Surrogate-model predictions

HfO2 in P21/c, P migration by the interstitial mechanism, monoclinic, charge +3
functional: ML-estimated r2SCAN meta-GGA
migration barrier: 2.5 eV